Properties predicted by machine learning for real and hypothetical materials

Task: estimate the ML-r2SCAN+rVV10 with HSE06 band edges result for Nb(110) on Sr-ended SrZrO3(101) (orthorhombic perovskite structure).
Answer: electron Schottky barrier 0.8 eV